Estimated by a model fitted to DFT

Calculations on orthorhombic ZrPtGe(100) deposited on cubic LaMg(100) with ML-r²SCAN+rVV10 yield a work of separation of 3.21 J/m². With ML-r²SCAN+rVV10, we obtain for Im-3m Nb(100) on P63/mmc C(0001) a work of separation of 1.4 J/m². With ML-r²SCAN+rVV10, we obtain for trigonal CaMg2N2(10-11) deposited on monoclinic SrSiO3(10-1) a work of separation of 0.65 J/m². Calculations on tetragonal Ga2AsP(001) [zincblende (100)] deposited on tetragonal Ba2HfS4(001) with ML-r²SCAN+rVV10 yield a work of separation of 0.62 J/m². With ML-r²SCAN+rVV10, we obtain for Pnma Ni2Si(001) on Pm-3m HoHg(100) a work of separation of 3.7 J/m². With ML-r²SCAN+rVV10, we obtain for hexagonal MoC(10-10) deposited on orthorhombic V3B4(110) a work of separation of 4.69 J/m². With ML-r²SCAN+rVV10, we obtain for orthorhombic Pt2Ge3(100) deposited on hexagonal GaS(0001) (remark: this method failed a lab check: work of separation) a work of separation of 0.7 J/m². Calculations on P6/mmm YSi2(10-10) on P63/mmc Ti2GaC(0001) with ML-r²SCAN+rVV10 yield a work of separation of 3.62 J/m². Calculations on cubic MgSe(100) deposited on tetragonal Cu2CdSiTe4(001) with ML-r²SCAN+rVV10 yield a work of separation of 0.37 J/m². Calculations on cubic TiW(100) [bcc (100)] deposited on cubic NdZn(111) with ML-r²SCAN+rVV10 yield a work of separation of 2.91 J/m². With ML-r²SCAN+rVV10, we obtain for tetragonal Ti5Si4(001) deposited on tetragonal MgSb2O6(100) (remark: this method failed a lab check: work of separation) a work of separation of 3.82 J/m². With ML-r²SCAN+rVV10, we obtain for orthorhombic Bi2TeO6(010) deposited on orthorhombic SrH2(100) a work of separation of 1.4 J/m².